| Formula | Space group | Method | Intrinsic resistivity at 300 K [uOhm cm] |
|---|---|---|---|
| intermetallic La$_4$Sn$_3$Ir | Pmm2 | ML-DFT (r2SCAN) | 121 |